Machine-learning estimates (not calculations)

ML-r2SCAN+rVV10 run on Au(001)–C-terminated W2C(110) interface (remark: this method failed a lab check) finished: work of separation = 2.4 J m⁻²
ML-r2SCAN with HSE06's shift run on amorphous 78ZnO-22TiO2 (mol%) (remark: a learned potential made the glass; this method failed a lab check) finished: estimated optical gap E_opt from Tauc extrapolation = 3.3 eV
ML-r²SCAN run on tetragonal Rb3Sr2F7 [I4/mmm, #139] finished: electron band mass = 0.5 m_e
ML-r2SCAN+rVV10 run on Re(0001)/single-layer Bi2Te3 junction finished: unrelaxed work of separation W_sep = 1.7 J m⁻²
ML-r²SCAN run on a-Ti20Si42S38 (remark: a learned potential made the glass) finished: low-frequency dielectric constant = 14
ML-r²SCAN run on monoclinic SrSnGeO4 [P2_1/m, #11] finished: ΔHf = -2.1 eV per atom
ML-r2SCAN+rVV10 run on rhombohedral As [R-3m, #166], dilute Cr solute finished: solution energy referenced to the solute's elemental chemical potential = 0.4 eV
ML-r²SCAN run on a-SiO2/a-HfO2 heterostructure with a ternary oxide interlayer of 75 cation% Ac and 25 cation% Al (remark: a learned potential made the glass; this method failed a lab check; the HfO2 is largely crystalline) finished: threshold voltage shift ΔVth = -0.48 V
ML-r²SCAN run on tetragonal NaBaB3S6 [I-4m2, #119] finished: ε(0) = 7
ML-r2SCAN with HSE06 band edges run on tetragonal Ca2SiO4 [I4/mmm, #139], Si on the Ca site (Si_{Ca}), defect formation energy minimized over growth conditions (remark: further charges may be stable) finished: formation energy ΔEf with the Fermi level at the center of the bandgap = 3.7 eV
ML-r²SCAN run on hexagonal HfGaZn2 [P-6m2, #187] finished: ΔHf = -0.3 eV per atom
ML-HSE06 + spin-orbit coupling run on junction between Ga0.125In0.875As and In0.9375Al0.0625As0.4375Sb0.5625 on a (001) Al0.875Ga0.125Sb substrate (remark: this method failed a lab check) finished: valence band offset (In0.875Ga0.125As relative to In0.9375Al0.0625As0.4375Sb0.5625) = -0.4 eV
ML-HSE06 run on tetragonal ordered Mg0.5Cd0.5GeAs2 [I-4, #82], O at the As position (O_{As}) (remark: further charges may be stable) finished: donor level (+/0) above Ev = 0.3 eV
ML-r²SCAN run on amorphous 53.6B2O3-25Li2O-21.4SiO2 (mol%) (remark: a learned potential made the glass) finished: low-frequency dielectric constant = 5.0
ML-HSE06 run on trigonal H2MoO4 [P-31m, #162], neutral vacant O site (Va_{O}), in the oxygen-rich limit finished: E_form = 3.6 eV
ML-r²SCAN run on orthorhombic Ag2HgGeS4 [Pmn2_1, #31], (010) slab finished: ionization energy = 5.6 eV
ML-r2SCAN+rVV10 run on monoclinic Hg24Cd7NiSe32 [Cm, #8] finished: shear modulus = 12 GPa
ML-HSE06 + spin-orbit coupling run on junction between Ge0.75Si0.25 and Ge0.8125Si0.1875 on a (110) Ge substrate (remark: this method failed a lab check) finished: valence band offset (Si0.25Ge0.75 relative to Si0.1875Ge0.8125) = 0.0 eV
ML-r²SCAN run on CeZr11O24 [P1] finished: shear modulus = 84 GPa
ML-r2SCAN+rVV10 run on monoclinic AgSbS [Pm, #6] finished: bulk modulus = 43 GPa
ML-r2SCAN+rVV10 run on Pb(111)–Mo-terminated Mo3Si(001) interface (remark: this method failed a lab check) finished: work of separation = 2.0 J m⁻²
ML-RPBE run on monoclinic SnHf2O6 [C2/c, #15], (11-1) slab finished: H adsorption energy (RPBE) = -0.2 eV
ML-r2SCAN+U+rVV10 run on monoclinic Nb2V5Ag3O16 [C2, #5] finished: ΔHf = -2.2 eV per atom
ML-r2SCAN, quasi-harmonic to first order run on monoclinic Hf2Rh5PtSi [Cm, #8] finished: average linear CTE at room temperature (r2SCAN) = 8 ×10⁻⁶ K⁻¹